Values estimated by a neural network for known or invented materials (not calculations):

Within ML-r²SCAN+rVV10 shifted to the HSE06 gap, N12H11BrBa4S in P-1 is found to have a maximum theoretical PV efficiency for a 0.5-micrometer-thick absorber (direct absorption only) of 0.1 %.
Within ML-r²SCAN+rVV10 shifted to the HSE06 gap, Ba2SiSe4 in Ama2 is found to have a maximum theoretical PV efficiency for a 0.5-micrometer-thick absorber (direct absorption only) of 0.9 %.
Within ML-r²SCAN+U+rVV10 shifted to the HSE06 gap, Fe(AsF₄)₂ in C2/m is found to have a maximum theoretical PV efficiency for a 0.5-micrometer-thick absorber (direct absorption only) of 0.1 %.
Cs4K2BiP in P-6m2 was studied in ML-r²SCAN shifted to the HSE06 gap+SOC, where its maximum theoretical PV efficiency for a 0.5-micrometer-thick absorber (direct absorption only) equals 6.5 %.
Within ML-r²SCAN shifted to the HSE06 gap, Cs2K2RaHg3F12 in P21 is found to have a maximum theoretical PV efficiency for a 0.5-micrometer-thick absorber (direct absorption only) of 0.0 %.
Ba2TeO in P4/mmm was studied in ML-r²SCAN+rVV10 shifted to the HSE06 gap, where its maximum theoretical PV efficiency for a 0.5-micrometer-thick absorber (direct absorption only) equals 9.5 %.
Ba₂CaO₃ in Immm was studied in ML-r²SCAN+rVV10 shifted to the HSE06 gap, where its maximum theoretical PV efficiency for a 0.5-micrometer-thick absorber (direct absorption only) equals 0.6 %.
Within ML-r²SCAN+rVV10 shifted to the HSE06 gap, Ra₂Bi₂O₂S₃ in C2/m is found to have a maximum theoretical PV efficiency for a 0.5-micrometer-thick absorber (direct absorption only) of 13.0 %.
Within ML-r²SCAN+rVV10 shifted to the HSE06 gap, SrSnSe₃ in Pnma is found to have a maximum theoretical PV efficiency for a 0.5-micrometer-thick absorber (direct absorption only) of 17.0 %.
Within ML-r²SCAN shifted to the HSE06 gap, K₂W₂O₇ in P1̄ is found to have a maximum theoretical PV efficiency for a 0.5-micrometer-thick absorber (direct absorption only) of 0.0 %.
CoPaZr₂O₈ in C2/m was studied in ML-r²SCAN+U shifted to the HSE06 gap, where its maximum theoretical PV efficiency for a 0.5-micrometer-thick absorber (direct absorption only) equals 4.0 %.
Bi(HCO₂)₃ in R3m was studied in ML-r²SCAN shifted to the HSE06 gap, where its maximum theoretical PV efficiency for a 0.5-micrometer-thick absorber (direct absorption only) equals 0.0 %.
Within ML-r²SCAN shifted to the HSE06 gap+SOC, CsTl₂AgCl₄ in Cmcm is found to have a maximum theoretical PV efficiency for a 0.5-micrometer-thick absorber (direct absorption only) of 1.5 %.
Sr₃S₂O₇ in R3 was studied in ML-r²SCAN+U shifted to the HSE06 gap, where its maximum theoretical PV efficiency for a 0.5-micrometer-thick absorber (direct absorption only) equals 0.0 %.
Within ML-r²SCAN+rVV10 shifted to the HSE06 gap, ordered Cs₀.₅Rb₀.₅CuSe in P1̄ is found to have a maximum theoretical PV efficiency for a 0.5-micrometer-thick absorber (direct absorption only) of 12.5 %.
SrSn₂(GaO₃)₂ in P3̄ was studied in ML-r²SCAN+rVV10 shifted to the HSE06 gap, where its maximum theoretical PV efficiency for a 0.5-micrometer-thick absorber (direct absorption only) equals 0.2 %.
Ag₂ScNb₆Cl₁₈ in R3̄ was studied in ML-r²SCAN+U shifted to the HSE06 gap, where its maximum theoretical PV efficiency for a 0.5-micrometer-thick absorber (direct absorption only) equals 18.8 %.
Within ML-r²SCAN+rVV10 shifted to the HSE06 gap, C₆H₁₈Cl₈O₆S₂ in P1̄ is found to have a maximum theoretical PV efficiency for a 0.5-micrometer-thick absorber (direct absorption only) of 0.0 %.
Within ML-r²SCAN shifted to the HSE06 gap, LuLaO₃ in Pnma is found to have a maximum theoretical PV efficiency for a 0.5-micrometer-thick absorber (direct absorption only) of 0.0 %.
Within ML-r²SCAN+U shifted to the HSE06 gap, Ac₂La₂TiO₈ in Amm2 is found to have a maximum theoretical PV efficiency for a 0.5-micrometer-thick absorber (direct absorption only) of 0.0 %.
Within ML-r²SCAN+rVV10 shifted to the HSE06 gap, K2WS4 in Pnma is found to have a maximum theoretical PV efficiency for a 0.5-micrometer-thick absorber (direct absorption only) of 7.5 %.
K₃Rh₃NpSe₈ in P4̄ was studied in ML-r²SCAN shifted to the HSE06 gap, where its maximum theoretical PV efficiency for a 0.5-micrometer-thick absorber (direct absorption only) equals 26.6 %.
Within ML-r²SCAN+rVV10 shifted to the HSE06 gap, Pa₃Ag₃Sn₂Ge₄S₁₅ in P1̄ is found to have a maximum theoretical PV efficiency for a 0.5-micrometer-thick absorber (direct absorption only) of 19.7 %.
Within ML-r²SCAN+rVV10 shifted to the HSE06 gap, InAg2NpCl6 in R-3 is found to have a maximum theoretical PV efficiency for a 0.5-micrometer-thick absorber (direct absorption only) of 1.0 %.